As for TbSb2, its ML-estimated incompressibility is 80 GPa.